Machine-learning estimates.

When YMg₁₁Zn (C2/m, monoclinic) is calculated with ML-r2SCAN, the interband contribution to ε2 at 5 eV is 1.29. We ran ML-r2SCAN on Sn₅Ga (P-62m, hexagonal) and found that its interband contribution to ε2 at 5 eV is 1.99. When MnCd (P4/nmm, tetragonal) is calculated with ML-r2SCAN+rVV10, the interband contribution to ε2 at 5 eV is 5.09. When CaCoZn₂ (Pnma, orthorhombic) is calculated with ML-r2SCAN, the interband contribution to ε2 at 5 eV is 4.65.